Surrogate-model predictions

Formula	Method	Remark	Work of separation [J/m²]
monoclinic TiO (001)/orthorhombic TiSi (110) junction	estimated r2SCAN+rVV10	-	2.5
rhombohedral Ni3Se2 (01-12)/monoclinic MgWO4 (110) junction	estimated r2SCAN+rVV10	this method failed a lab check: work of separation	0.7
Cmcm Y3Ge4(001) on P63/mmc Lu(10-11)	estimated r2SCAN+rVV10	-	2.5
hexagonal Co (0001)/fcc Pt (100) junction	estimated r2SCAN+rVV10	-	4.6
rhombohedral Ba2BiSbO6 (10-14)/orthorhombic BiInO3 (010) junction	estimated r2SCAN+rVV10	-	1.5
orthorhombic Cu2SnTe3 (101)/cubic LuS (100) junction	estimated r2SCAN+rVV10	-	0.9
rhombohedral B6P (01-12)/cubic GaAs (110) junction	estimated r2SCAN+rVV10	-	1.7
I41/amd Mo2N(001) on P63/mmc PtSn(10-11)	estimated r2SCAN+rVV10	-	2.8
bcc Nb (100)/monoclinic ZnV2O6 (10-1) junction	estimated r2SCAN+rVV10	this method failed a lab check: work of separation	3.3
bcc Nb (110)/orthorhombic SrSn (010) junction	estimated r2SCAN+rVV10	-	1.5
CsCl-type HoHg (100)/rhombohedral Ga2O3 (0001) junction	estimated r2SCAN+rVV10	this method failed a lab check: work of separation	3.2
cubic PbS (100)/rhombohedral BiAlO3 (11-20) junction	estimated r2SCAN+rVV10	-	0.7